# ML estimates for materials that may not exist

formula  space group  functional  intrinsic resistivity at 300 K [μΩ cm]
Nb₂VGa  P4₂/mmc  ML-r²SCAN  112
V2Zn3Cu  P-3m1  ML-GGA-PBEsol  42.5